A fitted model's guesses for real and hypothetical materials (not first-principles results).

Rb3SrZn2F9 (P-3m1), (01-12) surface, from the bulk band edges / ML-r2SCAN meta-GGA / ionization energy: 7.03 eV
bismuth chloride (R-3), (11-20) surface, from the bulk band edges / ML-r²SCAN+U+rVV10 / ionization energy: 7.74 eV